Machine-learning estimates, not calculations

ML-estimated HSE06 predicts that As on Si's site next to interstitial Cu in α-quartz SiO2 (remark: shallow levels aren't counted) has a +2/+1 level, VBM-referenced of 2.25 eV. ML-HSE06 gives hafnium on the silicon site next to a hydrogen interstitial in silicon a binding energy (positive if they attract) (Hf_Si(0) + H_i(-1) → Hf_Si–H_i(-1)) of 0.59 eV. ML-estimated r2SCAN predicts that the Si interstitial in the 0 charge state in litharge-type SnO has a hopping barrier for long-range diffusion of 0.91 eV. estimated HSE06 gives a single Be interstitial adjacent to Fe at a site normally held by Al in wurtzite AlN in P63mc (remark: shallow levels aren't counted) a ε(+2/+1) − E_V of 1.48 eV. ML-predicted HSE06 predicts that the nearest-neighbour pair of a single P atom replacing O and a single Zr atom replacing Ge in α-quartz GeO2 in P3121 has a binding energy (positive if they attract) (Fermi level at mid-gap) of 0.25 eV. ML-estimated HSE06 gives a complex of Sn substituting for In and a Fe_i interstitial in bixbyite In2O3 a binding energy (positive if they attract) (Fermi level at the conduction band's bottom) of -0.02 eV. surrogate r2SCAN predicts that W on the Ni site paired with a Ni vacancy in NiSi2 in Fm-3m (fluorite-type) has a hopping barrier for long-range diffusion of 3.29 eV. surrogate HSE06 predicts that N occupying one O site directly beside one F atom in place of a host O atom in wurtzite BeO has a binding energy of the 0 complex of 0.99 eV. ML-estimated HSE06 gives a complex of lanthanum on the hafnium site and lithium substituting for zirconium in HfZrO4 in Pc (an ordered alloy) a pair binding energy at total charge 0 of 1.44 eV. estimated HSE06 predicts that P in place of one C atom next to an extra, interstitial Cu atom in diamond has a fixed-charge binding energy for P_C(+1) + Cu_i(+1) → P_C–Cu_i(+2) of -1.3 eV. ML-HSE06 predicts that boron on the hafnium site next to substitutional rhenium on the hafnium sublattice in hafnon, HfSiO4 has a binding energy at E_F = the conduction band's bottom of -1.73 eV. ML-estimated HSE06 gives Ru on Si's site next to Ti on Si's site in 4H-SiC a binding energy (positive if they attract) (Ru_Si(-1) + Ti_Si(0) → Ru_Si–Ti_Si(-1)) of 0.31 eV. estimated HSE06 predicts that N on O's site next to Ni on Al's site in alpha-Al2O3 in R-3c has a complex binding energy for total charge -2 of -0.28 eV. surrogate HSE06 gives the Li_Si substitutional defect immediately neighbouring the As-on-N substitution in β-Si3N4 a charge-neutral pair binding energy of 4.47 eV. ML-estimated HSE06 predicts that a single Be atom replacing Hf immediately neighbouring Li at an interstitial site in monoclinic HfO2 has a binding energy for all-neutral constituents of 5.54 eV. surrogate HSE06 predicts that a lithium atom occupying a gallium site beside arsenic substituting for gallium in zinc-blende GaAs has a binding energy (positive if they attract) (As_Ga(+2) + Li_Ga(-2) → As_Ga–Li_Ga(0)) of 1.25 eV.